Throughout this document, values are a machine-learned model's estimates of what the named functional would produce, not calculations or measurements. Some random noise has been added.

Note that the ML-predicted r2SCAN segregation energy (dopant energy at the best interface site minus that inside the semiconductor) for the C-on-Si substitution sitting between the IrSi (MnP type) film and the SiGe(001) surface (remark: an idealized interface) is about 0.2 eV.
Based on ML-predicted HSE06, the pair binding energy (energy of the isolated neutral defects minus that of the neutral pair) for Re at a site normally held by Ca paired with Mn at a site normally held by Ca at nearest-neighbour distance in CaF2 is estimated at 0.8 eV.
If ML-predicted HSE06 is used for the Au_Si substitutional defect and substitutional Hf on the Si site in adjacent positions in the silicon lattice, the resulting association energy (energy released on pairing, with all species neutral) is 1.1 eV.
If ML-predicted HSE06 is used for an extra Ta atom between lattice sites as a nearest neighbour of the Ga_Si substitutional defect in Si, the resulting binding energy (energy released when two neutral defects form a neutral pair) is 1.8 eV.
Method: ML-predicted r2SCAN; property: minimum segregation energy (interface minus semiconductor interior, at the most favourable site); structure: B substituting for Si sitting between the VN (rock salt) film and the Si(110) surface (remark: an idealized interface); value: about -1.21 eV.
The work of separation (relaxed separated slabs minus the joined interface, per unit area, with the impurity on its preferred side) obtained with ML-predicted r2SCAN for the Rh(111)/LiF(110) (rock salt structure) stack with F at a coverage of 0.38 ML between the layers (remark: not checked against measurements) is 0.7 J/m2.
